Task: estimate the ML model of a dielectric-dependent hybrid + SOC result for the silver niobate–PbSn0.5Ti0.5O3 heterointerface, pseudomorphic on KTaO3(001) (remark: this method failed a lab check).
Answer: electron barrier from the first layer into the second 0.97 eV

Task: estimate the ML model of a dielectric-dependent hybrid + SOC result for the β-Al0.5In0.5GaO3–β-Al0.25In0.25Ga1.5O3 heterointerface, pseudomorphic on β-Al0.75Ga1.25O3(−201) (remark: this method failed a lab check).
Answer: electron barrier from the first layer into the second 0.05 eV

Task: estimate the ML model of a dielectric-dependent hybrid + SOC result for the LaAl0.5Sc0.5O3–La0.5Y0.5ScO3 heterointerface, pseudomorphic on La0.5Y0.5ScO3(001) (remark: this method failed a lab check).
Answer: electron barrier from the first layer into the second 0.00 eV

Q: What does an ML model of a dielectric-dependent hybrid + SOC give for the β-(Al0.375Ga0.625)2O3–β-AlGaO3 heterointerface, pseudomorphic on β-Al1.25Ga0.75O3(−201) (remark: this method failed a lab check)?
A: The electron barrier from the first layer into the second is 0.28 eV.

Task: estimate the ML model of a dielectric-dependent hybrid + SOC result for the β-Ga2O3–β-(Al0.625Ga0.375)2O3 heterointerface, pseudomorphic on β-Al1.25Ga0.75O3(001) (remark: this method failed a lab check).
Answer: electron barrier from the first layer into the second 1.24 eV

Q: What does an ML model of a dielectric-dependent hybrid + SOC give for the Ba0.5Ca0.5HfO3–KTa0.25Nb0.75O3 heterointerface, pseudomorphic on AgNbO3(001) (remark: this method failed a lab check)?
A: The electron barrier from the first layer into the second is -2.66 eV.

Task: estimate the ML model of a dielectric-dependent hybrid + SOC result for the β-AlGaO3–β-(Al0.75Ga0.25)2O3 heterointerface, pseudomorphic on β-Ga2O3(001) (remark: this method failed a lab check).
Answer: electron barrier from the first layer into the second 0.37 eV

Q: What does an ML model of a dielectric-dependent hybrid + SOC give for the β-(In0.25Ga0.75)2O3–β-(Al0.25Ga0.75)2O3 heterointerface, pseudomorphic on β-In0.25Ga1.75O3(010) (remark: this method failed a lab check)?
A: The electron barrier from the first layer into the second is 0.84 eV.

Task: estimate the ML model of a dielectric-dependent hybrid + SOC result for the potassium niobate–bismuth scandate heterointerface, pseudomorphic on LaInO3(001) (remark: this method failed a lab check).
Answer: electron barrier from the first layer into the second 1.06 eV

Task: estimate the ML model of a dielectric-dependent hybrid + SOC result for the β-(Al0.25Ga0.75)2O3–β-Al0.75In0.25GaO3 heterointerface, pseudomorphic on β-Al0.25In0.5Ga1.25O3(010) (remark: this method failed a lab check).
Answer: electron barrier from the first layer into the second 0.10 eV

Task: estimate the ML model of a dielectric-dependent hybrid + SOC result for the β-(In0.25Ga0.75)2O3–β-(In0.125Ga0.875)2O3 heterointerface, pseudomorphic on β-Al0.5Ga1.5O3(−201) (remark: this method failed a lab check).
Answer: electron barrier from the first layer into the second 0.14 eV

Task: estimate the ML model of a dielectric-dependent hybrid + SOC result for the Sr0.5Pb0.5ZrO3–Ba0.5Sr0.5Sn0.75Ge0.25O3 heterointerface, pseudomorphic on Ba0.5Pb0.5Hf0.25Sn0.75O3(001) (remark: this method failed a lab check).
Answer: electron barrier from the first layer into the second -2.68 eV